Learned estimates of DFT results for real and hypothetical materials (not calculations)

[ML-r2SCAN+rVV10 with HSE06 band edges] Cs2Se3 (010)/Rh2S3 (100) heterojunction: valence offset (film less substrate) = -0.42 eV
[ML-r2SCAN+rVV10 with HSE06 band edges] MnTiO3 (01-12)/NaF (100) heterojunction: valence offset (film less substrate) = 4.40 eV
[ML-r2SCAN+rVV10 with HSE06 band edges] Cmcm BaPdS2(010) on I-42d AgGaTe2(101): valence offset (film less substrate) = -0.52 eV
[ML-r2SCAN+rVV10 with HSE06 band edges] RbI (100)/LiB3O5 (100) heterojunction: valence offset (film less substrate) = 3.10 eV
[ML-r2SCAN+rVV10 with HSE06 band edges] Ag3PO4 (110)/Bi2Al4O9 (100) heterojunction: valence offset (film less substrate) = 0.77 eV
[ML-r2SCAN+rVV10 with HSE06 band edges] YCuS2 (001)/SiC (110) (F-43m) heterojunction: valence offset (film less substrate) = 0.21 eV
[ML-r2SCAN+rVV10 with HSE06 band edges] P4/nmm LaOF(100) on Fm-3m Rb2SnCl6(100): valence offset (film less substrate) = 1.09 eV
[ML-r2SCAN+rVV10 with HSE06 band edges] LaScO3 (001)/Ge3N4 (10-10) heterojunction: valence offset (film less substrate) = -1.58 eV
[ML-r2SCAN+rVV10 with HSE06 band edges] Fd-3m Gd2Sn2O7(110) on R-3m RbNdO2(10-14) (remark: 4f levels left out): valence offset (film less substrate) = -0.96 eV
[ML-r2SCAN+rVV10 with HSE06 band edges] BiOCl (001)/RbO (011) heterojunction: valence offset (film less substrate) = -2.98 eV
[ML-r2SCAN+rVV10 with HSE06 band edges] Cmc21 Mg2PN3(100) on I4/mmm K2HgO2(001): valence offset (film less substrate) = 1.86 eV
[ML-r2SCAN+rVV10 with HSE06 band edges] LaN (100)/TeO2 (100) heterojunction: valence offset (film less substrate) = 1.95 eV